Output of a DFT surrogate for real and hypothetical materials:

Ba3In2Al2 in C2/m, no. 12; ML-r²SCAN; elastic tensor component C13: 15 GPa
Sc2TaInC in P4/mmm; ML-r²SCAN; optical reflectivity R at 450 nm: 51.1 %
CuMn3Te6 in P-3m1, no. 164; ML-r²SCAN+rVV10; E(lowest non-FM order) − E(FM): 25 meV per magnetic atom
Ag2CuTaTe4 in P-42m, no. 111; ML-r²SCAN; electronic band gap at the r2SCAN level without SOC: 1.31 eV